Machine-learning estimates, not calculations

Calculations on Co (110) [Fm-3m] covered by HfTe2 (0001) [P-3m1] with ML-r2SCAN+rVV10 yield a W_sep of 1.32 J/m2.